Surrogate-model predictions

Calculations on Fm-3m Pt(110) on Fm-3m NaI(110) with estimated r2SCAN+rVV10 (remark: this method failed a lab check: work of separation) yield a work of separation of 1 J m-2.